Approximate values from a learned model for real and hypothetical materials:

## HfPt9In2 (P4/mmm), (110) surface
ML-r2SCAN results
WF: 4.7 eV

## Ni2CeSi3 (I4/mmm, #139)
ML-r2SCAN results
estimated band gap: 0.0 eV

## Pd2Rb2Ge (R-3m, #166)
ML-r²SCAN+rVV10 results
estimated band gap: 0.0 eV

## Pd (111) on a Co-terminated CoSi (111) substrate
ML-r²SCAN+rVV10 results
remark: this method failed a lab check
reversible work per unit area to separate the interface into two free surfaces: 3.9 J m⁻²

## InZnAgSe3 (P-1, #2)
ML-r²SCAN+rVV10 results
formation enthalpy: -0.6 eV per atom

## ReZn2LiN4 (Pmn2_1, #31)
ML-r2SCAN results
average lattice thermal conductivity κL at room temperature without isotope scattering (Boltzmann transport equation, r2SCAN): 23 W m⁻¹ K⁻¹

## Hg2Zn9B4Te11Se2 (P2_1, #4)
ML-HSE06 results
estimated band gap: 1.8 eV

## Nb2TmN4 (Cmcm, #63), (001) slab
ML-r2SCAN results
specific surface energy: 1.8 J m⁻²

## Hf5Zn2N4 (Amm2, #38)
ML-PBEsol results
K0: 193 GPa

## non-crystalline Si-Al-O-N (cation ratio Si:Al = 87:13, N/(N+O) = 0.07)
ML-r2SCAN results
remark: a learned potential made the glass
estimated electronic band gap taking tail states into account: 4.5 eV

## Cd6Zn3Mg8Ca3Te2Se18 (P-1, #2)
ML-r²SCAN+rVV10 results
effective mass of holes: 1.1 m0

## antifluorite Li2O (111) deposited on monoclinic B4C (010)
ML-r²SCAN+rVV10 results
remark: this method failed a lab check
work per unit area to separate the interface into two free surfaces: 1.8 J m⁻²

## Ir3CaN4 (Pm-3m, #221), neutral N vacancy (V_{N}), N-rich
ML-r2SCAN results
E_form: -0.4 eV

## NbN (100) contact to 1L-InSe
ML-r²SCAN+rVV10 with HSE06 band edges results
remark: this method failed a lab check
Ec − EF at the interface: 0.3 eV

## HgAg2SiO4 (Pmn2_1, #31)
ML-HSE06 results
electronic dielectric constant: 4.3

## MgGeAsP (I2_12_12_1, #24), antisite Ge on the Mg sublattice (Ge_{Mg})
an ML model of the study of a defect (r²SCAN, against HSE06's band edges, with one trapped carrier's self-interaction removed) results
remark: further charges may be stable
E_form (mid-gap Fermi level, growth conditions favoring the defect): 1.3 eV